# Output of a DFT surrogate

Calculations on the bismuth cobalt scandium oxide BiCo$_2$ScO$_6$ (space group R3m) (at 300 K) with ML-r2SCAN yield a specific-heat-weighted anharmonic phonon linewidth in percent of frequency of 1.54. Calculations on the gold silver oxide AuAgO$_3$ (space group P2$_1$/c) (at 300 K) with ML-r2SCAN yield a specific-heat-weighted anharmonic phonon linewidth in percent of frequency of 1.01. Calculations on the lanthanum gallium indium oxide La$_2$GaInO$_6$ (space group C2/m) (at 300 K) with ML-r2SCAN yield a specific-heat-weighted anharmonic phonon linewidth in percent of frequency of 3.66. Calculations on CdCu$_2$Ge$_3$S$_8$ (space group P$\bar{4}$) (at 300 K) with ML-r2SCAN yield a specific-heat-weighted anharmonic phonon linewidth in percent of frequency of 2.08.